These calculated values have been blurred a little, so none is exact.

With approximate r2SCAN meta-GGA, the E_seg,min for Zr in Pd at 850 K is -0.38 eV.
The table lists the approximate r2SCAN meta-GGA E_seg,min for Ru in Ni at 750 K as about -0.51 eV.
According to approximate r2SCAN meta-GGA, the E_seg,min for a solid solution of fluorine in cobalt at a temperature of 700 K equals about -2.01 eV.
If you need the E_seg,min for a solid solution of zinc in molybdenum at a temperature of 500 K, approximate r2SCAN meta-GGA gives about -0.85 eV.
According to approximate r2SCAN meta-GGA, the E_seg,min for a solid solution of tungsten in gold at a temperature of 650 K equals about 0.07 eV.
The value we adopt for the approximate r2SCAN meta-GGA E_seg,min of a solid solution of ruthenium in gold at a temperature of 750 K is -0.2 eV.
Here the E_seg,min for a solid solution of niobium in nickel at a temperature of 900 K is given by approximate r2SCAN meta-GGA as -0.99 eV.
Estimated E_seg,min for a solid solution of rhodium in titanium at a temperature of 800 K (approximate r2SCAN meta-GGA): about -0.7 eV.
At the approximate r2SCAN meta-GGA level, the E_seg,min for a solid solution of titanium in nickel at a temperature of 900 K is -0.11 eV.
